Estimates, from a fitted model

For each compound: ML-estimated highest phonon frequency [cm⁻¹]; ML-estimated formation enthalpy [eV/atom]; ML-estimated thermal conductivity k [W/m·K]; ML-estimated Debye temperature θ_D [K]; ML-estimated average atomic volume [Å³]
Ca$_{0.6}$Sr$_{0.4}$CuO$_{2}$: 600 -1.99 4.29 458 12.65
KAgSi$_{2}$: 580 0.06 2.38 236 28.3
KAs$_{4}$F$_{13}$: 680 -2.33 0.95 213 16.01
PrBiO3: 590 -2.48 1.27 277 16.04
Ni$_{3}$Na: 310 0.05 32.6 355 13.21
MgTl$_{2}$Ge: 170 -0.08 28.0 119 24.2
O$_{4}$F$_{2}$: 1500 -0.03 2.49 187 13.95
NaBr$_{0.2}$Cl$_{0.8}$: 190 -2.08 3.16 285 23.4